Formula & Theory & Remark & Formation energy per atom (E_form) [eV atom⁻¹] \\
\hline
amorphous Ga0.37Si0.32Ti0.31Ox & ML-r²SCAN+rVV10 & a learned potential made the glass & -2.72 \\
amorphous TeZrOx (Te:Zr = 72:28) & ML-r²SCAN+rVV10 & a learned potential made the glass & -1.81 \\
amorphous Fe–C (85 at.% Fe and 15 at.% C, 2.199 g/cm3) & ML-r²SCAN+rVV10 & a learned potential made the glass & 0.31 \\
amorphous Sb69Zn17Ge14 oxide & ML-r²SCAN+rVV10 & a learned potential made the glass & -1.51 \\